Estimates, from a fitted model

For each compound: ML-estimated c-axis lattice constant [Å]; ML-estimated thermal conductivity [W/(m K)]
tetragonal YGe2Pd2 (space group I4/mmm) | 10.0, 24.0
V2P0.3As0.7C (space group P63/mmc) | 12.1, 24.0
rhombohedral LaAl3B4O12 (space group R32) | 7.9, 6.8
tetragonal NiAl3 (space group I4/mmm) | 9.9, 53
hexagonal As7Be3Cu9Sr2 (space group P-6) | 4.64, 9.7
Y10Ir3.3Cd0.7 (space group P63/mmc) | 8.5, 1.07
hexagonal Au3Ba2Ce (space group P63/mmc) | 8.6, 7.0
Rb5Ti6CuSe27 (space group P31c) | 8.9, 0.67
TmZnSbO (space group P4/nmm) | 10.3, 2.19
rhombohedral LaBa3MoCoReO12 (space group R-3m) | 26.7, 1.45
trigonal Cu3NCl3 (space group P-3m1) | 8.9, 0.83
K2CuCl2.97Br1.03 (space group I4/mmm) | 15.7, 1.08
tetragonal CaFe2As1.86P0.14 (space group I4/mmm) | 11.8, 2.90
trigonal CaDyZn4O7 (space group P31c) | 12.7, 3.96
TlAg2Te2 (space group I4/mmm) | 13.4, 5.7
NaAgS (space group P63/mmc) | 6.6, 0.99